Estimated by a model fitted to DFT

Compound, Functional, Remark, Work of separation [J/m²]
Pm-3m Pd3Sn(111) on Pm-3n Mo3Ga(100), surrogate r2SCAN+rVV10, -, 3.58
Im-3m Na(110) on P63/mmc ScTe(10-11), surrogate r2SCAN+rVV10, -, 0.74
film of AlB2 (0001) (P6/mmm) on Ag2SeO4 (001) (Fddd), surrogate r2SCAN+rVV10, this method failed a lab check: work of separation, 4.75
film of LaPd3 (111) (Pm-3m) on K2O (111) (Fm-3m), surrogate r2SCAN+rVV10, this method failed a lab check: work of separation, 0.94
film of In (001) (I4/mmm) on CdP2 (100) (Pna2_1), surrogate r2SCAN+rVV10, this method failed a lab check: work of separation, 0.81
film of Mo2B (211) (I4/mcm) on AgBr (100) (Fm-3m), surrogate r2SCAN+rVV10, this method failed a lab check: work of separation, 1.61
film of ScAl3 (111) (Pm-3m) on Pt2Si (100) (I4/mmm), surrogate r2SCAN+rVV10, -, 3.16
film of Ta (110) (Im-3m) on Ti3Se4 (10-10) (P6_3/m), surrogate r2SCAN+rVV10, -, 2.19
film of Co (0001) (P6_3/mmc) on CaZnF4 (101) (I4_1/a), surrogate r2SCAN+rVV10, this method failed a lab check: work of separation, 0.98
film of CuAu3 (110) (Pm-3m) on BiScO3 (010) (Cc), surrogate r2SCAN+rVV10, this method failed a lab check: work of separation, 1.24
film of TiC (100) (Fm-3m) on DyH2 (111) (Fm-3m), surrogate r2SCAN+rVV10, -, 2.13
film of Ir3Si4 (100) (Pnma) on SrH2 (100) (Pnma), surrogate r2SCAN+rVV10, this method failed a lab check: work of separation, 1.76